Within ML-r2SCAN+rVV10, InErP₂Se₆ [P2₁] is found to have an electron band mass of 1.1 m_e.
Within ML-r²SCAN, Tc in Cu at 850 K is found to have a ΔG_seg (bulk → GB) of -0.3 eV.